* silicon hafnium yttrium boron oxynitride glass (Hf/(Si+Hf+Y+B) = 0.12, Y/(Si+Hf+Y+B) = 0.12, B/(Si+Hf+Y+B) = 0.09, N/(N+O) = 0.37): ML-r²SCAN with HSE06's shift (remark: a learned potential made the glass; this method failed a lab check) estimated Tauc band gap 4.5 eV
* bilayer Co(OH)2: ML-r²SCAN+rVV10 (remark: this method failed a lab check) work of adhesion (Wad) 0.62 J/m^2
* NiAl2O4 (space group I41/amd): ML-r²SCAN+U and HSE06 static dielectric constant κ 9
* monoclinic Zn3Rh2Fe2 (space group C2/m, No. 12): ML-r2SCAN meta-GGA Drude plasma frequency 4.5 eV
* ZrRh3(100)/Sr2Nb2O7(010): ML-r²SCAN+rVV10 (remark: this method failed a lab check) ideal work of separation (W_sep) 1.6 J/m^2
* Fm-3m SrF2(110) on Fm-3m K2Te(111): ML-r²SCAN+rVV10 with HSE06 band edges band offset VBM(SrF2) − VBM(K2Te) -4.9 eV
* amorphous Sn0.7Sc0.3O1.85 on 4H-SiC: ML-r²SCAN with hybrid band edges (remark: a learned potential made the glass; this method failed a lab check) electron tunneling barrier -1.4 eV
* orthorhombic BiBaO2Cl (space group Cmcm, No. 63), neutral Bi vacancy defect (Vac_Bi), under bismuth-rich conditions: ML-r2SCAN meta-GGA formation enthalpy 6.0 eV
* Li6Ca3Mg6Si4Ge2 (space group R-3), Li on Ca's site: ML-r²SCAN with HSE06 band edges (remark: further charges may be stable) acceptor ionization energy (0/−) 0.0 eV
* silicon magnesium oxynitride glass (Mg/(Si+Mg) = 0.19, N/(N+O) = 0.5): ML-r²SCAN+rVV10 (remark: a learned potential made the glass) mass per unit volume 2.8 g/cm³
* interface of ZnSe1−xTex (x = 0.125) with In0.0625Ga0.9375As0.9375P0.0625 on Ge0.9Sn0.1(001): ML-HSE06 with spin–orbit coupling (remark: this method failed a lab check) band offset CBM(In0.0625Ga0.9375As0.9375P0.0625) − CBM(ZnSe0.875Te0.125) -0.3 eV
* monoclinic In5Bi3S12 (space group C2/m, No. 12), Cu dopant on a S site (Cu_S), growth conditions giving the lowest defect formation energy: ML-r²SCAN with HSE06 band edges (remark: further charges may be stable) defect formation energy at mid-gap 0.8 eV
* (10-10)-oriented trigonal MnPo2 surface (space group P-3m1, No. 164): ML-r²SCAN+D4 workfunction 4.8 eV
* 4H-SiC/a-Hf0.5Zr0.5O1.71N0.19 interface: ML-r²SCAN with hybrid band edges (remark: a learned potential made the glass; this method failed a lab check) electron tunneling barrier 0.3 eV
* tetragonal Au5Ag8TiMgS5 (space group P4/mmm, No. 123): ML-r2SCAN meta-GGA formation energy per atom -0.3 eV/atom
* rhombohedral SbNi2VO6 (space group R3, No. 146): ML-r2SCAN meta-GGA shear modulus of elasticity 84 GPa